These calculated values have been blurred a little, so none is exact

At the approximate hybrid DFT (HSE06) level, Al on Hf's site next to Al on Hf's site in monoclinic HfO2 (P21/c) shows a binding energy (positive if they attract) (Al_Hf(-1) + Al_Hf(-1) → Al_Hf–Al_Hf(-2)) of 0.25 eV.
According to approximate hybrid DFT (HSE06), an O$_{i}$-Zr$_{Si}$ pair in α-quartz SiO$_{2}$ has a transition level above valence band (+2/+1) of 1.11 eV.
At the approximate hybrid DFT (HSE06) level, a Zn$_{Ga}$-Sc$_{Ga}$ pair in GaN shows a binding energy (positive if they attract) (Sc_Ga(0) + Zn_Ga(0) → Sc_Ga–Zn_Ga(0)) of 0.03 eV.
According to approximate hybrid DFT (HSE06), a C$_{i}$-Be$_{C}$ pair in cubic diamond (C) (remark: Be_C–C_i(+2) has rearranged away from the named sites) has a binding energy (positive if they attract) (Be_C(+1) + C_i(+1) → Be_C–C_i(+2)) of 10.53 eV.
According to approximate hybrid DFT (HSE06), Si on Zr's site next to Si on Zr's site in monoclinic ZrO2 (P21/c) (remark: some electrons of Si_Zr–Si_Zr(-2) may be the host's own) has a transition level above valence band (0/-2) of 5.08 eV.
According to approximate hybrid DFT (HSE06), an Y$_{Al}$-Ti$_{Al}$ pair in corundum (Al$_{2}$O$_{3}$) has a binding energy (positive if they attract) (Fermi level at the conduction band's bottom) of 0.2 eV.
According to approximate hybrid DFT (HSE06), a N$_{B}$-Mg$_{B}$ pair in hexagonal BN has a binding energy (positive if they attract) (between neutral defects) of 2.18 eV.
At the approximate hybrid DFT (HSE06) level, a C$_{i}$-Pt$_{Si}$ pair in Si (remark: Pt_Si–C_i can rearrange into a lower defect; at or just beyond a band edge in HSE06) shows a transition level above valence band (-1/-2) of 0.35 eV.
At the approximate hybrid DFT (HSE06) level, Ge on Al's site next to interstitial N in wurtzite AlN (P63mc) shows a binding energy (positive if they attract) (Fermi level at the valence band's top) of -1.49 eV.
At the approximate hybrid DFT (HSE06) level, Mg on Ga's site next to S on O's site in β-Ga2O3 (C2/m) (remark: Mg_Ga–S_O(+5) has rearranged away from the named sites; Mg_Ga–S_O(+5) may not be converged; S_O(+4) may not be converged; the host may rearrange around S_O(+4)) shows a binding energy (positive if they attract) (Mg_Ga(+1) + S_O(+4) → Mg_Ga–S_O(+5)) of 3.44 eV.
According to approximate hybrid DFT (HSE06), a H$_{i}$-Sr$_{Hf}$ pair in monoclinic ordered Hf$_{0.5}$Zr$_{0.5}$O$_{2}$ (Pc) (ordered alloy phase) has a binding energy (positive if they attract) (Sr_Hf(-2) + H_i(+1) → Sr_Hf–H_i(-1)) of 0.61 eV.
At the approximate hybrid DFT (HSE06) level, F on O's site next to a vacancy of Ge in alpha-quartz GeO2 (P3121) (remark: F_O–v_Ge can rearrange into a lower defect) shows a transition level above valence band (0/-1) of 2.92 eV.